Estimates for ideal, clean interfaces

ML-predicted r²SCAN+rVV10 run on Ag(111) [Fm-3m] deposited on GeO2(10-10) [P3121] (remark: this method failed a lab check: work of separation) finished: work of separation = 1.93 J/m²
ML-predicted r²SCAN+rVV10 run on KYS2(0001) [R-3m] deposited on Ba2ZnN2(001) [I4/mmm] finished: work of separation = 0.59 J/m²
ML-predicted r²SCAN+rVV10 run on MnPd(001) [P4/mmm] deposited on Cs(100) [Im-3m] finished: work of separation = 1.12 J/m²
ML-predicted r²SCAN+rVV10 run on PtGe2(110) [Pnnm] deposited on MnPt(001) [P4/mmm] finished: work of separation = 3.15 J/m²
ML-predicted r²SCAN+rVV10 run on R3c BiFeO3(11-20) on Ia-3 La2O3(110) finished: work of separation = 1.65 J/m²
ML-predicted r²SCAN+rVV10 run on WC(11-20) [P-6m2] deposited on HfO2(011) [Pbca] (remark: this method failed a lab check: work of separation) finished: work of separation = 2.38 J/m²
ML-predicted r²SCAN+rVV10 run on MoO3(100) [Pnma] deposited on YScO3(100) [Pnma] finished: work of separation = 0.63 J/m²
ML-predicted r²SCAN+rVV10 run on Si(100) [Fd-3m] deposited on WS2(0001) [P63/mmc] finished: work of separation = 0.52 J/m²